Q: What does ML-DFT (r2SCAN) give for Ni<sub>4</sub>Mg<sub>28</sub>Y<sub>3</sub>Sr in Pm, monoclinic?
A: The lowest plasma frequency ω<sub>p</sub> is 2.68 eV.

Task: estimate the ML-DFT (r2SCAN) result for Nb<sub>3</sub>TiZr<sub>9</sub>Mg<sub>10</sub>N<sub>23</sub> in P2/m, monoclinic.
Answer: lowest plasma frequency ω<sub>p</sub> 2.47 eV

Task: estimate the ML-DFT (r2SCAN) result for La2RhNi in I-4m2.
Answer: lowest plasma frequency ω<sub>p</sub> 3.68 eV

Q: What does ML-r2SCAN+rVV10 give for BiSn4Te7 in P-3m1?
A: The lowest plasma frequency ω<sub>p</sub> is 1.88 eV.

Q: What does ML-DFT (r2SCAN) give for Ag<sub>6</sub>Sc<sub>5</sub> in C2/m, monoclinic?
A: The lowest plasma frequency ω<sub>p</sub> is 2.37 eV.

Task: estimate the ML-DFT (r2SCAN) result for Ti<sub>2</sub>MnCaAs<sub>4</sub> in Cmcm, orthorhombic.
Answer: lowest plasma frequency ω<sub>p</sub> 1.23 eV

Task: estimate the ML-DFT (r2SCAN) result for Fe<sub>6</sub>CuNi<sub>5</sub> in Cmmm, orthorhombic.
Answer: lowest plasma frequency ω<sub>p</sub> 6.26 eV

Task: estimate the ML-DFT (r2SCAN) result for ZnRh<sub>4</sub>La<sub>2</sub>Si<sub>3</sub> in P-4m2, tetragonal.
Answer: lowest plasma frequency ω<sub>p</sub> 2.68 eV